# Learned estimates of DFT results for real and hypothetical materials (not simulated directly)

Calculations on Sn on Ga's site in AgBi2GaS5 (Cmc21) (in the growth that favours it most) with ML-r2SCAN with HSE06 band edges (remark: further charges may be stable) yield a formation energy E$_f$ of the defect with charge -1 for a Fermi level at the top of the valence band of 1.69 eV.

With ML-r2SCAN with HSE06 band edges, we obtain for the point defect Co$_{Mg}$ in cubic WMgSr$_2$O$_6$ (in the growth regime where the defect forms most readily) (remark: further charges may be stable) a formation energy E$_f$ of the defect with charge -1 for a Fermi level at the top of the valence band of 3.66 eV.

With ML-r2SCAN with HSE06 band edges, we obtain for the point defect N$_{O}$ in trigonal Nb$_2$Cu$_4$O$_9$ (No. 165) (in the growth regime where the defect forms most readily) (remark: further charges may be stable) a formation energy E$_f$ of the defect with charge -1 for a Fermi level at the top of the valence band of 4.47 eV.

With ML-r2SCAN+rVV10 with HSE06 band edges, we obtain for the point defect Nd$_{Te}$ in rhombohedral BiSiTe$_3$ (No. 148) (in the growth regime where the defect forms most readily) (remark: further charges may be stable) a formation energy E$_f$ of the defect with charge -1 for a Fermi level at the top of the valence band of 3.29 eV.

Calculations on the point defect Sr$_{Rb}$ in monoclinic Au$_2$SnNi$_2$Rb$_6$S$_4$ (No. 15) (in the growth regime where the defect forms most readily) with ML-r2SCAN+rVV10 with HSE06 band edges (remark: further charges may be stable) yield a formation energy E$_f$ of the defect with charge -1 for a Fermi level at the top of the valence band of 3.58 eV.

Calculations on the point defect Ir$_{Li}$ in cubic Li$_2$O (No. 225) (in the growth regime where the defect forms most readily) with ML-r2SCAN with HSE06 band edges (remark: further charges may be stable) yield a formation energy E$_f$ of the defect with charge -1 for a Fermi level at the top of the valence band of 9.42 eV.

Calculations on the point defect F$_{Te}$ in tetragonal In$_3$CuP$_2$Te$_2$ (No. 115) (in the growth regime where the defect forms most readily) with ML-r2SCAN+rVV10 with HSE06 band edges (remark: further charges may be stable) yield a formation energy E$_f$ of the defect with charge -1 for a Fermi level at the top of the valence band of 2.33 eV.

With ML-r2SCAN with HSE06 band edges, we obtain for the point defect v$_{Rh}$ in monoclinic Si$_2$Bi$_3$Pt$_3$Rh$_3$S$_{13}$ (No. 8) (in the growth regime where the defect forms most readily) (remark: further charges may be stable) a formation energy E$_f$ of the defect with charge -1 for a Fermi level at the top of the valence band of 2.32 eV.

With ML-r2SCAN with HSE06 band edges, we obtain for the point defect Mg$_{Al}$ in tetragonal AlCuS$_2$ (No. 122) (in the growth regime where the defect forms most readily) (remark: further charges may be stable) a formation energy E$_f$ of the defect with charge -1 for a Fermi level at the top of the valence band of 1.33 eV.

Calculations on the point defect Li$_{i}$ in orthorhombic LiTmSe$_2$ (No. 19) (in the growth regime where the defect forms most readily) with ML-r2SCAN with HSE06 band edges (remark: further charges may be stable) yield a formation energy E$_f$ of the defect with charge -1 for a Fermi level at the top of the valence band of 4.43 eV.

Calculations on the point defect v$_{Se}$ in monoclinic Se$_2$Si$_2$AsP$_3$ (No. 5) (in the growth regime where the defect forms most readily) with ML-r2SCAN with HSE06 band edges (remark: further charges may be stable) yield a formation energy E$_f$ of the defect with charge -1 for a Fermi level at the top of the valence band of 3.01 eV.

Calculations on interstitial O in Ag2W2O7 (P-1) (in the growth that favours it most) with ML-r2SCAN with HSE06 band edges (remark: further charges may be stable) yield a formation energy E$_f$ of the defect with charge -1 for a Fermi level at the top of the valence band of 3.47 eV.

Calculations on the point defect Zr$_{Y}$ in triclinic V$_2$Y$_4$O$_{11}$ (No. 2) (in the growth regime where the defect forms most readily) with ML-r2SCAN with HSE06 band edges (remark: further charges may be stable) yield a formation energy E$_f$ of the defect with charge -1 for a Fermi level at the top of the valence band of 5.28 eV.

Calculations on interstitial H in TlNdS2 (R-3m) (in the growth that favours it most) with ML-r2SCAN+rVV10 with HSE06 band edges (remark: further charges may be stable) yield a formation energy E$_f$ of the defect with charge -1 for a Fermi level at the top of the valence band of 2.63 eV.

Calculations on the point defect C$_{P}$ in tetragonal HgP$_2$ (No. 96) (in the growth regime where the defect forms most readily) with ML-r2SCAN with HSE06 band edges (remark: further charges may be stable) yield a formation energy E$_f$ of the defect with charge -1 for a Fermi level at the top of the valence band of 3.24 eV.

With ML-r2SCAN with HSE06 band edges, we obtain for Ho on Ga's site in GaP (P63mc) (in the growth that favours it most) (remark: further charges may be stable) a formation energy E$_f$ of the defect with charge -1 for a Fermi level at the top of the valence band of 4.98 eV.